To the reader: each result here is what a machine-learned model estimates the named functional would give, not a calculation or measurement. Some random noise has been added.

In this work, the segregation energy (minimum dopant energy over interface sites minus its energy within the semiconductor) for vanadium at an interstitial site at the Ge(110) face beneath a layer of RhTe2 (remark: an idealized interface) at the surrogate r2SCAN level is -2.7 eV.
For reference, the surrogate r2SCAN best-site segregation energy for one Pt atom in an interstitial position at the junction of CoAl (CsCl type) and Si(001) (remark: an idealized interface) is -2.4 eV.
What does surrogate r2SCAN give for the segregation energy (dopant energy at the best interface site minus that inside the semiconductor) of one Al atom in an interstitial position at the interface of ZrGe (FeB type) on Si(111) (remark: an idealized interface)? about -2.2 eV.
Note on the Mn_i defect at the buried interface of amorphous B0.9Hf0.1O1.55-covered Si(001) (remark: an idealized interface; a learned potential made the glass): segregation energy (energy change on moving the dopant from inside the semiconductor to its most stable interface site) with surrogate r2SCAN is 0.0 eV.
Surrogate r2SCAN predicts the minimum segregation energy (interface minus semiconductor interior, at the most favourable site) for a single Ag interstitial at the boundary between Si(001) and a film of Au (fcc) (remark: an idealized interface) to be -2.2 eV.
Applied to a single Fe interstitial sitting between the Sc5Sn3 (relaxed from COD 8104090) film and the Si(001) surface (remark: an idealized interface), surrogate r2SCAN gives the segregation energy (negative when the best interface site is more stable than a site inside the semiconductor) as about -1.8 eV.
If surrogate r2SCAN is used for the Mg_Si substitutional defect in the interfacial region of Pd2Si/SiGe(110) (remark: an idealized interface), the resulting interfacial segregation energy (energy at the preferred interface site, taking the semiconductor interior as zero) is -2.50 eV.
The value we adopt for the surrogate r2SCAN interfacial segregation energy (energy at the preferred interface site, taking the semiconductor interior as zero) of the In_Si substitutional defect at an interface site in the amorphous Hf0.9Si0.1O1.45N0.36/SiGe(001) stack (remark: an idealized interface; a learned potential made the glass) is -0.1 eV.
Density functional theory with surrogate r2SCAN puts the interfacial segregation energy for an extra Co atom between lattice sites located at the Si(111)/Nb3In boundary (remark: an idealized interface) at -2.5 eV.
What does surrogate r2SCAN give for the minimum segregation energy (interface minus semiconductor interior, at the most favourable site) of an extra Fe atom between lattice sites sitting between the TaNi2 film and the Ge(111) surface (remark: an idealized interface)? -2.21 eV.
For the bulk-to-interface transfer energy (dopant energy at the best interface site minus that in the semiconductor) of the Hf/Si(110) heterointerface hosting Se on the Si sublattice (remark: an idealized interface), surrogate r2SCAN yields -3.0 eV.
The segregation energy (energy change on moving the dopant from inside the semiconductor to its most stable interface site) obtained with surrogate r2SCAN for a substitutional As atom at the Er5Si3/Si(001) interface (remark: an idealized interface) is -1.1 eV.
In the case of one W atom in an interstitial position at the interface of CoSi on Si(111) (remark: an idealized interface), the interfacial dopant segregation energy from surrogate r2SCAN is -2.0 eV.
System: the S-on-Ge substitution at the interface of Pt on Ge(001) (remark: an idealized interface); functional: surrogate r2SCAN; segregation energy (energy change on moving the dopant from inside the semiconductor to its most stable interface site): -2.2 eV.
The surrogate r2SCAN number for the segregation energy (energy change on moving the dopant from inside the semiconductor to its most stable interface site) of a single Nb interstitial at the plane of contact between Er5Si3 and Si(111) (remark: an idealized interface) is -2.9 eV.
Note on substitutional Be on the Si site at the buried interface of Y (hcp)-covered Si(001) (remark: an idealized interface): segregation energy (energy change on moving the dopant from inside the semiconductor to its most stable interface site) with surrogate r2SCAN is -1.85 eV.
